Estimates only: a machine-learned model predicted what each named method would give, and no value below is a calculation or measurement. Some random noise has been added.

In the surrogate r2SCAN description of substitutional Be on the Si site placed at the Cd-on-Si(111) interface (remark: an idealized interface), the interfacial dopant segregation energy is about -0.7 eV.
The predicted pairwise binding energy for SiGe, ordered as zinc blende (the real alloy is random) containing Al at a site normally held by Ge and S at an interstitial site as nearest neighbours (remark: all defects neutral), using surrogate HSE06, is about 0.63 eV.
[surrogate r2SCAN] The relaxed interfacial work of separation for a film of Cr(110) on NbO(110) (niobium monoxide structure) with P at 5.3 atoms per nm² at the interface (remark: not checked against measurements) is about 2.66 J/m2.
[surrogate r2SCAN] The interface segregation energy (lowest-energy interface site minus semiconductor bulk site) for substitutional C sitting between the Hf5Si3 film and the Si(111) surface (remark: an idealized interface) is -1.49 eV.
Applied to a defect pair in germanium with Hf at a site normally held by Ge next to a single Na interstitial, surrogate HSE06 gives the pair binding strength (energy by which the neutral pair lies below its separate neutral constituents) as 0.62 eV.
When the Ru_i defect added to the Al4V complex in Ge (Fd-3m) is treated with surrogate HSE06, the interstitial trapping energy (energy before capture minus energy after, neutral charge states throughout) is 2.5 eV.
System: a substitutional As atom at the boundary between Ge(110) and a film of HfGe (FeB type) (remark: an idealized interface); functional: surrogate r2SCAN; segregation energy (best interface site versus semiconductor bulk, negative values favour pile-up): -1.1 eV.
The best-site segregation energy (interface minus semiconductor interior) obtained with surrogate r2SCAN for Ga substituting for Si at the boundary between Si(001) and a film of TiIr (remark: an idealized interface) is about -0.8 eV.
Applied to Bi substituting for O next to interstitial Li in monoclinic HfO2, surrogate HSE06 gives the defect binding energy (pair and separate parts all uncharged, positive means bound) as 2.5 eV.
The neutral-interstitial binding energy that surrogate HSE06 assigns to Si containing Au at an interstitial site attached to the SbV complex is 5.0 eV.
Going by surrogate r2SCAN, the segregation energy per dopant atom for the Al-on-Si substitution where TaPt2 meets Si(001) (remark: an idealized interface) should be about -1.6 eV.
